Estimated by a model fitted to DFT

{"compound": "monoclinic HfO2", "system": "Ta occupying one Hf site as a nearest neighbour of Co at an interstitial site", "method": "estimated HSE06", "remark": "shallow levels aren't counted", "thermodynamic -1/-2 level above the valence band [eV]": 5.41}
{"compound": "wurtzite GaN", "space_group": "P63mc", "system": "Mn_i-Na_i complex", "method": "ML-HSE06", "remark": "shallow levels aren't counted", "energy of the +2/+1 transition below the conduction band bottom [eV]": 1.3}